* amorphous In45Zn29W17Sb9 oxide: ML-r2SCAN+rVV10 (remark: a learned potential made the glass) average bond length d_avg 2.052 Å
* a-Si0.73Sr0.19Al0.08O1.42N0.23: ML-r2SCAN+rVV10 (remark: a learned potential made the glass) average bond length d_avg 1.937 Å
* a-W35Si53N6H6 (at.%, mass density 2.366 g cm⁻³): ML-r2SCAN+rVV10 (remark: a learned potential made the glass) average bond length d_avg 2.213 Å
* a-Al2O3–HfO2–Bi2O3 (28.3 mol% Al2O3, 55.1 mol% HfO2, 16.7 mol% Bi2O3): ML-r2SCAN+rVV10 (remark: a learned potential made the glass) average bond length d_avg 2.060 Å
* a-SiO2–B2O3–P2O5 (90.7 mol% SiO2, 6.6 mol% B2O3, 2.7 mol% P2O5): ML-r2SCAN+rVV10 (remark: a learned potential made the glass) average bond length d_avg 1.590 Å
* amorphous Sb19W10Te71: ML-r2SCAN+rVV10 (remark: a learned potential made the glass) average bond length d_avg 2.813 Å
* a-SiO2–Al2O3–BaO (83.1 mol% SiO2, 9.3 mol% Al2O3, 7.7 mol% BaO): ML-r2SCAN+rVV10 (remark: a learned potential made the glass) average bond length d_avg 1.796 Å
* a-Sc49Te51 (at.%): ML-r2SCAN meta-GGA (remark: a learned potential made the glass) average bond length d_avg 2.811 Å
* a-Si70Zr30 (mass density 2.252 g cm⁻³): ML-r2SCAN+rVV10 (remark: a learned potential made the glass) average bond length d_avg 2.398 Å
* amorphous Al53Si47 oxynitride with 65% N: ML-r2SCAN+rVV10 (remark: a learned potential made the glass) average bond length d_avg 1.795 Å
* a-Al2O3–Bi2O3–HfO2 (57.4 mol% Al2O3, 27.8 mol% Bi2O3, 14.8 mol% HfO2): ML-r2SCAN+rVV10 (remark: a learned potential made the glass) average bond length d_avg 2.004 Å
* amorphous Ti60Ge40 oxide: ML-r2SCAN+rVV10 (remark: a learned potential made the glass) average bond length d_avg 1.863 Å
* a-N90P10: ML-r2SCAN meta-GGA (remark: a learned potential made the glass) average bond length d_avg 1.717 Å
* a-Zn18B15Se45S22 (at.%): ML-r2SCAN+rVV10 (remark: a learned potential made the glass) average bond length d_avg 2.259 Å
* a-In11Ge20Se69 (at.%): ML-r2SCAN+rVV10 (remark: a learned potential made the glass) average bond length d_avg 2.475 Å
* a-GeO2–Sc2O3 (80.2 mol% GeO2, 19.8 mol% Sc2O3): ML-r2SCAN+rVV10 (remark: a learned potential made the glass) average bond length d_avg 1.914 Å
* amorphous Ta48Ti22Ba20Nb10 oxide: ML-r2SCAN+rVV10 (remark: a learned potential made the glass) average bond length d_avg 2.195 Å
* amorphous Fe71La7Ga6B16 alloy (at.%): ML-r2SCAN meta-GGA (remark: a learned potential made the glass) average bond length d_avg 2.599 Å
* a-H35N20Si45 (mass density 2.331 g cm⁻³): ML-r2SCAN+rVV10 (remark: a learned potential made the glass) average bond length d_avg 1.990 Å
* a-SiO2–TeO2–Ta2O5 (53.6 mol% SiO2, 43.3 mol% TeO2, 3.1 mol% Ta2O5): ML-r2SCAN+rVV10 (remark: a learned potential made the glass) average bond length d_avg 1.783 Å
* a-HfO2–Al2O3–GeO2–Nb2O5 (42.8 mol% HfO2, 18.2 mol% Al2O3, 31.4 mol% GeO2, 7.5 mol% Nb2O5): ML-r2SCAN+rVV10 (remark: a learned potential made the glass) average bond length d_avg 1.949 Å
* a-SiO2–HfO2–TiO2 (79 mol% SiO2, 15 mol% HfO2, 6 mol% TiO2): ML-r2SCAN+rVV10 (remark: a learned potential made the glass) average bond length d_avg 1.710 Å
* a-Hf0.84Al0.16O1.73N0.13: ML-r2SCAN+rVV10 (remark: a learned potential made the glass) average bond length d_avg 2.076 Å
* amorphous Ti34Al33Sn33 oxide: ML-r2SCAN+rVV10 (remark: a learned potential made the glass) average bond length d_avg 1.955 Å
* amorphous As35Ge44Se21: ML-r2SCAN+rVV10 (remark: a learned potential made the glass) average bond length d_avg 2.472 Å
* amorphous W88P12 alloy (at.%): ML-r2SCAN meta-GGA (remark: a learned potential made the glass) average bond length d_avg 2.847 Å
* a-Si0.7Mg0.3O0.46N0.82: ML-r2SCAN+rVV10 (remark: a learned potential made the glass) average bond length d_avg 1.845 Å
* a-Nb2O5–Al2O3–MgO (60.5 mol% Nb2O5, 14.9 mol% Al2O3, 24.6 mol% MgO): ML-r2SCAN+rVV10 (remark: a learned potential made the glass) average bond length d_avg 1.946 Å
* amorphous Co55Y28Zn11Ti6 oxide: ML-r2SCAN+rVV10 (remark: a learned potential made the glass) average bond length d_avg 2.114 Å
* amorphous Ta95Al5 oxynitride with 41% N: ML-r2SCAN+rVV10 (remark: a learned potential made the glass) average bond length d_avg 2.020 Å
* a-SnO2-In2O3-Ga2O3 (molar ratio 71:21.3:7.7): ML-r2SCAN+rVV10 (remark: a learned potential made the glass) average bond length d_avg 2.081 Å
* amorphous Fe46Ga28B26 alloy (at.%): ML-r2SCAN meta-GGA (remark: a learned potential made the glass) average bond length d_avg 2.462 Å